{"compound": "Mg3Mo2O9", "space_group": "P21/m", "system": "Cr on Mo's site, in the growth that favours it most", "method": "ML-r2SCAN with HSE06 band edges", "remark": "further charges may be stable", "ΔH_f (E_F = E_VBM + E_g/2) [eV]": 1.68}
{"compound": "CaAl2Si2As2", "space_group": "R-3m, No. 166", "system": "hydrogen in an interstitial position (H_i)", "method": "an ML model of the study of a defect (r2SCAN, against HSE06's band edges)", "remark": "further charges may be stable", "ΔE_f of the defect at midgap under optimal growth conditions for its formation [eV]": 1.21}
{"compound": "ordered In0.875Al0.125Sb", "space_group": "F-43m, No. 216", "system": "magnesium in an interstitial position (Mg_i)", "method": "an ML model of the study of a defect (r2SCAN+rVV10, against HSE06's band edges)", "remark": "further charges may be stable", "ΔE_f of the defect at midgap under optimal growth conditions for its formation [eV]": 0.92}
{"compound": "NaDyS2", "space_group": "R-3m, No. 166", "system": "sodium self-interstitial (Na_i), in the growth that favours it most", "method": "ML-r2SCAN+rVV10 with HSE06 band edges", "remark": "further charges may be stable", "ΔH_f (E_F = E_VBM + E_g/2) [eV]": -0.02}
{"compound": "BaLa2ZnO5", "space_group": "I4/mcm", "system": "Ga on Zn's site, in the growth that favours it most", "method": "ML-r2SCAN with HSE06 band edges", "remark": "further charges may be stable", "ΔH_f (E_F = E_VBM + E_g/2) [eV]": -0.50}
{"compound": "Sr3SbAs", "space_group": "Pmmn, No. 59", "system": "tellurium dopant on an arsenic site (TeAs), in the growth that favours it most", "method": "ML-r2SCAN with HSE06 band edges", "remark": "further charges may be stable", "ΔH_f (E_F = E_VBM + E_g/2) [eV]": 0.18}
{"compound": "Ag2SiSe3", "space_group": "Imm2, No. 44", "system": "selenium antisite on the silicon site (SeSi), in the growth that favours it most", "method": "ML-r2SCAN+rVV10 with HSE06 band edges", "remark": "further charges may be stable", "ΔH_f (E_F = E_VBM + E_g/2) [eV]": 1.02}
{"compound": "Cu2CdSiTe4", "space_group": "I-42m, No. 121", "system": "europium dopant on a cadmium site (EuCd), in the growth that favours it most", "method": "ML-r2SCAN+rVV10 with HSE06 band edges", "remark": "further charges may be stable", "ΔH_f (E_F = E_VBM + E_g/2) [eV]": 1.30}
{"compound": "CsTiPo2", "space_group": "C2/c", "system": "interstitial H", "method": "an ML model of the study of a defect (r2SCAN, against HSE06's band edges)", "remark": "further charges may be stable", "ΔE_f of the defect at midgap under optimal growth conditions for its formation [eV]": 1.26}
{"compound": "ordered Ge0.5Si0.5", "space_group": "F-43m, No. 216", "system": "chromium dopant on a germanium site (CrGe), in the growth that favours it most", "method": "ML-r2SCAN with HSE06 band edges", "remark": "further charges may be stable", "ΔH_f (E_F = E_VBM + E_g/2) [eV]": 2.05}
{"compound": "SrBe2As2", "space_group": "Pnma, No. 62", "system": "phosphorus dopant on a beryllium site (PBe), in the growth that favours it most", "method": "ML-r2SCAN with HSE06 band edges", "remark": "further charges may be stable", "ΔH_f (E_F = E_VBM + E_g/2) [eV]": 2.13}
{"compound": "Ga2SiSe", "space_group": "I-42d, No. 122", "system": "hydrogen in an interstitial position (H_i)", "method": "an ML model of the study of a defect (r2SCAN, against HSE06's band edges)", "remark": "further charges may be stable", "ΔE_f of the defect at midgap under optimal growth conditions for its formation [eV]": 1.65}
{"compound": "YScO3", "space_group": "P63cm", "system": "As on O's site, in the growth that favours it most", "method": "ML-r2SCAN with HSE06 band edges", "remark": "further charges may be stable", "ΔH_f (E_F = E_VBM + E_g/2) [eV]": 3.10}
{"compound": "elemental silicon", "space_group": "Fd-3m, No. 227", "system": "germanium in an interstitial position (Ge_i), in the growth that favours it most", "method": "ML-r2SCAN with HSE06 band edges", "remark": "further charges may be stable", "ΔH_f (E_F = E_VBM + E_g/2) [eV]": 3.44}
{"compound": "TiGeSe6", "space_group": "C2/m", "system": "Sb on Se's site, in the growth that favours it most", "method": "ML-r2SCAN+rVV10 with HSE06 band edges", "remark": "further charges may be stable", "ΔH_f (E_F = E_VBM + E_g/2) [eV]": 1.27}
{"compound": "ordered Cs0.5K0.5MgP", "space_group": "P4mm, No. 99", "system": "tellurium dopant on a phosphorus site (TeP), in the growth that favours it most", "method": "ML-r2SCAN+rVV10 with HSE06 band edges", "remark": "further charges may be stable", "ΔH_f (E_F = E_VBM + E_g/2) [eV]": 0.27}
{"compound": "Au2SnS3", "space_group": "C2/m, No. 12", "system": "gold antisite on the tin site (AuSn), in the growth that favours it most", "method": "ML-r2SCAN with HSE06 band edges", "remark": "further charges may be stable", "ΔH_f (E_F = E_VBM + E_g/2) [eV]": 1.51}
{"compound": "Cu₂K₄Te₂S", "space_group": "Pbcn, No. 60", "system": "Tm at the Cu position, in the growth that favours it most", "method": "ML-r2SCAN+rVV10 with HSE06 band edges", "remark": "further charges may be stable", "ΔH_f (E_F = E_VBM + E_g/2) [eV]": 4.00}
{"compound": "Mg2CdSe3", "space_group": "Cc, No. 9", "system": "selenium self-interstitial (Se_i), in the growth that favours it most", "method": "ML-r2SCAN+rVV10 with HSE06 band edges", "remark": "further charges may be stable", "ΔH_f (E_F = E_VBM + E_g/2) [eV]": 1.64}
{"compound": "Si2BAs", "space_group": "I-42d, No. 122", "system": "barium in an interstitial position (Ba_i)", "method": "an ML model of the study of a defect (r2SCAN, against HSE06's band edges)", "remark": "further charges may be stable", "ΔE_f of the defect at midgap under optimal growth conditions for its formation [eV]": 7.16}
{"compound": "Na5VWS8", "space_group": "P-4", "system": "Na vacancy, in the growth that favours it most", "method": "ML-r2SCAN with HSE06 band edges", "remark": "further charges may be stable", "ΔH_f (E_F = E_VBM + E_g/2) [eV]": 0.77}
{"compound": "Sr2CaTe3", "space_group": "P-3m1, No. 164", "system": "calcium self-interstitial (Ca_i), in the growth that favours it most", "method": "ML-r2SCAN+rVV10 with HSE06 band edges", "remark": "further charges may be stable", "ΔH_f (E_F = E_VBM + E_g/2) [eV]": 1.14}
{"compound": "Be2C", "space_group": "Fm-3m", "system": "Li on Be's site, in the growth that favours it most", "method": "ML-r2SCAN with HSE06 band edges", "remark": "further charges may be stable", "ΔH_f (E_F = E_VBM + E_g/2) [eV]": 0.37}
{"compound": "SrNd2O4", "space_group": "Fd-3m, No. 227", "system": "neodymium antisite on the strontium site (NdSr), in the growth that favours it most", "method": "ML-r2SCAN with HSE06 band edges", "remark": "further charges may be stable", "ΔH_f (E_F = E_VBM + E_g/2) [eV]": -1.49}